Estimates for ideal, clean interfaces

| Formula | Method | Remark | W_sep [J/m2] |
|---|---|---|---|
| Co2MnSn(100)/Cu15Si4(100) junction | ML-predicted r2SCAN+rVV10 | - | 3.8 |
| I41/amd Zr9S2(001) on P3221 CaIr2P2(10-10) | ML-predicted r2SCAN+rVV10 | this method failed a lab check: work of separation | 3.14 |
| Ta3AlC2(0001)/RbBr(100) junction | ML-predicted r2SCAN+rVV10 | this method failed a lab check: work of separation | 0.56 |
| Fm-3m NbN(100) on C2/c SrGa4O7(001) | ML-predicted r2SCAN+rVV10 | this method failed a lab check: work of separation | 1.84 |
| SrMg(100)/YSi(010) junction | ML-predicted r2SCAN+rVV10 | - | 1.52 |
| HfN(100)/CoSi(100) junction | ML-predicted r2SCAN+rVV10 | - | 3.22 |
| Mg(10-11)/Ti2O(01-11) junction | ML-predicted r2SCAN+rVV10 | - | 1.87 |
| Co2MnSi(110)/Bi3Se4(0001) junction | ML-predicted r2SCAN+rVV10 | - | 1.43 |
| BaZnF4(010)/RbSmS2(10-14) junction | ML-predicted r2SCAN+rVV10 | - | 0.62 |
| Ti2O(10-10)/WSe2(0001) junction | ML-predicted r2SCAN+rVV10 | this method failed a lab check: work of separation | 1.68 |
| NaCl(110)/Mg2GeO4(110) junction | ML-predicted r2SCAN+rVV10 | - | 0.93 |
| Ce(111) on LiCl(110) (rock salt structure) | ML-predicted r2SCAN+rVV10 | this method failed a lab check: a work of adhesion's change between two substrates | 0.71 |
| CuAu(110)/Na(100) junction | ML-predicted r2SCAN+rVV10 | - | 1.41 |
| P63/mmc AuSn(10-10) on Fm-3m Au(100) | ML-predicted r2SCAN+rVV10 | - | 1.79 |
| VNi3(112)/hexagonal Co(0001) junction | ML-predicted r2SCAN+rVV10 | - | 5.29 |
| Ag(100)/CuFeO2(01-12) junction | ML-predicted r2SCAN+rVV10 | this method failed a lab check: work of separation | 1.14 |